Surrogate-model predictions

According to ML-estimated HSE06, Ta on Hf's site next to interstitial C in monoclinic HfO2 (P21/c) has a binding energy of the complex ((Ta_Hf-C_i) (q = -1) formed from Ta_Hf (q = +1) + C_i (q = -2), isolated defects minus complex) of 1.18 eV.
At the ML-estimated HSE06 level, the complex formed by calcium at the zirconium position and molybdenum at the zirconium position (Ca_Zr–Mo_Zr) in baddeleyite (zirconium dioxide) shows a binding energy of the complex ((Ca_Zr-Mo_Zr) (q = -3) formed from Ca_Zr (q = -2) + Mo_Zr (q = -1), isolated defects minus complex) of -0.28 eV.
According to ML-estimated HSE06, the complex formed by fluorine at the nitrogen position and silicon at the boron position (F_N–Si_B) in cubic boron nitride (remark: shallow levels aren't counted) has a trap level E_t − E_v (2+/+) of 2.15 eV.
According to estimated HSE06, the complex formed by the manganese interstitial and the nitrogen interstitial (Mn_i–N_i) in diamond cubic silicon (Fd-3m, #227) has a binding energy of the complex (neutral defects, isolated defects minus complex) of 2.47 eV.
At the surrogate HSE06 level, tin diffusing interstitially in cuprite copper(I) oxide (Pn-3m, #224) (charge state +4) shows a migration barrier of 1.11 eV.
At the ML-HSE06 level, the complex formed by silicon at the cadmium position and strontium at the cadmium position (Si_Cd–Sr_Cd) in zinc-blende cadmium telluride shows a binding energy of the complex ((Si_Cd-Sr_Cd) (q = 0) formed from Si_Cd (q = 0) + Sr_Cd (q = 0), isolated defects minus complex) of 0.27 eV.
According to ML-HSE06, O on N's site next to interstitial Cr in wurtzite GaN (P63mc) (remark: shallow levels aren't counted) has a trap level E_t − E_v (+/0) of 3.17 eV.
At the estimated HSE06 level, the complex formed by aluminum at the zinc position and tin at the zinc position (Al_Zn–Sn_Zn) in monoclinic IGZO (P2/m, #10) (modeled as an ordered alloy) shows a binding energy of the complex (E_F at the CBM, isolated defects minus complex) of -0.17 eV.
At the ML-r2SCAN level, diffusion of the Br_O-V_O complex in α-quartz germania (P3121, #152) (charge state +1) shows a migration barrier of 3.48 eV.
At the ML-predicted HSE06 level, Ca on Si's site next to interstitial Be in alpha-quartz SiO2 (P3221) shows a binding energy of the complex (neutral defects, isolated defects minus complex) of 8.63 eV.
According to surrogate HSE06, the complex formed by magnesium at the carbon position and platinum at the silicon position (Mg_C–Pt_Si) in zinc-blende silicon carbide (remark: shallow levels aren't counted) has an acceptor ionization energy (0/-) of 1.45 eV.
According to ML-predicted HSE06, the complex formed by germanium at the gallium position and the carbon interstitial (Ge_Ga–C_i) in beta-gallium(III) oxide (remark: shallow levels aren't counted) has a trap level E_t − E_v (2+/+) of 2.81 eV.
According to ML-estimated HSE06, Sn on Al's site next to interstitial O in wurtzite AlN (P63mc) has a binding energy of the complex ((Sn_Al-O_i) (q = +1) formed from Sn_Al (q = +1) + O_i (q = 0), isolated defects minus complex) of -0.02 eV.
According to ML-predicted HSE06, the complex formed by manganese at the hafnium position and phosphorus at the zirconium position (Mn_Hf–P_Zr) in monoclinic HZO (Pc, #7) (modeled as an ordered alloy) has a binding energy of the complex ((Mn_Hf-P_Zr) (q = -3) formed from Mn_Hf (q = -2) + P_Zr (q = -1), isolated defects minus complex) of 0.08 eV.
At the ML-predicted r2SCAN level, La migration by the interstitial mechanism in ZnS (F-43m) (zinc-blende, charge +3) shows a migration barrier of 1.24 eV.
At the ML-predicted HSE06 level, interstitial Cu next to interstitial Mn in CaF2 (Fm-3m) shows a binding energy of the complex ((Cu_i-Mn_i) (q = +4) formed from Cu_i (q = +2) + Mn_i (q = +2), isolated defects minus complex) of -1.07 eV.
At the estimated HSE06 level, a lithium-vacancy complex (Li_C–V_C) in cubic diamond (carbon) (remark: shallow levels aren't counted) shows a trap level E_t − E_v (-/2-) of 3.31 eV.
At the estimated HSE06 level, the complex formed by iron at the silicon position and magnesium at the silicon position (Fe_Si–Mg_Si) in hafnon (hafnium silicate) shows a binding energy of the complex ((Fe_Si-Mg_Si) (q = -1) formed from Fe_Si (q = 0) + Mg_Si (q = -1), isolated defects minus complex) of 0.83 eV.
According to ML-predicted HSE06, the complex formed by hafnium at the lanthanum position and zinc at the lanthanum position (Hf_La–Zn_La) in hexagonal lanthana (remark: shallow levels aren't counted) has a trap level E_t − E_v (+/0) of 0.77 eV.
According to estimated HSE06, the complex formed by indium at the titanium position and tungsten at the titanium position (In_Ti–W_Ti) in anatase (titanium dioxide) (remark: shallow levels aren't counted) has a trap level E_t − E_v (2+/+) of 0.61 eV.
According to ML-predicted HSE06, tungsten diffusing interstitially in corundum aluminum oxide (R-3c, #167) (charge state +3) has a migration barrier of 3.6 eV.
At the ML-predicted HSE06 level, the complex formed by phosphorus at the sulfur position and scandium at the molybdenum position (P_S–Sc_Mo) in molybdenite (molybdenum disulphide) (P63/mmc, #194) (remark: shallow levels aren't counted) shows a trap level E_t − E_v (2-/3-) of 1.11 eV.
At the ML-HSE06 level, the complex formed by carbon at the oxygen position and a vacancy on the indium sublattice (C_O–V_In) in bixbyite indium(III) oxide (Ia-3, #206) shows a binding energy of the complex ((C_O-V_In) (q = +5) formed from C_O (q = +5) + V_In (q = 0), isolated defects minus complex) of 5.61 eV.
According to ML-HSE06, a vacancy of Zr next to interstitial Co in ZrSiO4 (I41/amd) has a binding energy of the complex (neutral defects, isolated defects minus complex) of 9.62 eV.
According to surrogate r2SCAN, gold diffusing interstitially in zinc-blende ZnTe (F-43m, #216) (charge state -1) has a migration barrier of 0.72 eV.
At the surrogate HSE06 level, the complex formed by hafnium at the tungsten position and oxygen at the selenium position (Hf_W–O_Se) in 2H-tungsten diselenide (P63/mmc, #194) shows a binding energy of the complex (E_F at the VBM, isolated defects minus complex) of 0.6 eV.
At the ML-HSE06 level, Ti on In's site next to a vacancy of In in zinc-blende InP (F-43m) shows a binding energy of the complex ((Ti_In-V_In) (q = -1) formed from Ti_In (q = +1) + V_In (q = -2), isolated defects minus complex) of 0.81 eV.